Rough figures, taken from calculations and perturbed at random.

Within the approximate HSE06 approximation, the pair binding energy (positive means attraction) for neutral defects for the H_i-H_i associate in theta-alumina takes the value about 3.40 eV.
When the N_P-N_P associate in InP (indium phosphide) is treated with approximate HSE06, the pair binding energy (positive means attraction) for neutral defects is about -0.5 eV.
Estimated pair binding energy (positive means attraction) for neutral defects for Mg on Cu's site next to Mg on Cu's site in Cu2O (Pn-3m) (remark: the host may rearrange around Mg_Cu–Mg_Cu(0)) (approximate HSE06): 2.3 eV.
The approximate HSE06 number for the pair binding energy (positive means attraction) for neutral defects of Hf on La's site next to a vacancy of La in hexagonal La2O3 (P-3m1) (remark: a level of Hf_La(0) may be missing; the host may rearrange around v_La(0)) is about 4.5 eV.
The approximate HSE06 pair binding energy (positive means attraction) for neutral defects for Sb on Si's site next to interstitial H in zinc-blende SiGe (F-43m, an ordered alloy) (remark: Sb_Si–H_i(0) can rearrange into a lower defect; Sb_Si–H_i can rearrange into a lower defect) is 1.7 eV.
We report the approximate HSE06 pair binding energy (positive means attraction) for neutral defects for the Sc_Ti-V_O associate in tetragonal strontium titanate (I4/mcm, no. 140) (remark: sensitive to the host's soft mode; the perfect host can distort, which the reference lacks) as 3.05 eV.
At the approximate HSE06 level, the pair binding energy (positive means attraction) for neutral defects for C on N's site next to C on N's site in wurtzite GaN (P63mc) is 0.74 eV.
The pair binding energy (positive means attraction) for neutral defects that approximate HSE06 assigns to B on Si's site next to P on Si's site in zinc-blende SiGe (F-43m, an ordered alloy) (remark: B_Si–P_Si(0) can rearrange into a lower defect; B_Si(-1) can rearrange into a lower defect; P_Si(+1) can rearrange into a lower defect) is 1.7 eV.
[approximate HSE06] The pair binding energy (positive means attraction) for neutral defects for the As_N-Mg_Ga associate in GaN (gallium nitride) (remark: As_N–Mg_Ga can rearrange into a lower defect) is 0.94 eV.
With the approximate HSE06 functional, the pair binding energy (positive means attraction) for neutral defects for Ga on Si's site next to N on Si's site in diamond cubic Si (Fd-3m) works out to 1.18 eV.
